Estimates for ideal, clean interfaces

Calculations on a hexagonal NbN (10-10)/tetragonal MnIr (110) junction with estimated r2SCAN+rVV10 yield an ideal work of separation (W$_{sep}$) of 3.11 J/m².
With estimated r2SCAN+rVV10, we obtain for an orthorhombic Cr$_3$C$_2$ (001)/stannite Ag$_2$ZnSnS$_4$ (001) junction (remark: this method failed a lab check: work of separation) an ideal work of separation (W$_{sep}$) of 2.72 J/m².
Calculations on a fcc Ni (100)/β-W (111) junction with estimated r2SCAN+rVV10 yield an ideal work of separation (W$_{sep}$) of 5.02 J/m².
Calculations on R-3c Ni3C(11-23) on Im-3m Li(110) with estimated r2SCAN+rVV10 yield an ideal work of separation (W$_{sep}$) of 2.51 J/m².
Calculations on a hexagonal Ho (10-10)/monoclinic LuNbO$_4$ (010) junction with estimated r2SCAN+rVV10 (remark: this method failed a lab check: work of separation) yield an ideal work of separation (W$_{sep}$) of 1.63 J/m².
Calculations on a B2 HoRh (110)/rhombohedral Ba$_3$Nb$_2$O$_8$ (01-12) junction with estimated r2SCAN+rVV10 (remark: this method failed a lab check: work of separation) yield an ideal work of separation (W$_{sep}$) of 1.23 J/m².
Calculations on a β′-TaRu (101)/cubic CdSe (110) junction with estimated r2SCAN+rVV10 (remark: this method failed a lab check: work of separation) yield an ideal work of separation (W$_{sep}$) of 1.94 J/m².
Calculations on a C15 YNi$_2$ (111)/cubic YbHg (100) junction with estimated r2SCAN+rVV10 yield an ideal work of separation (W$_{sep}$) of 2.55 J/m².